Estimates for ideal, clean interfaces

Calculations on Ba₂NF(011̄2) covered by GaS(0001) with ML-estimated r2SCAN+rVV10 yield a work of separation W_sep of 0.42 J/m². Calculations on LaOS(110) covered by BaSiO₃(001) with ML-estimated r2SCAN+rVV10 yield a work of separation W_sep of 0.67 J/m².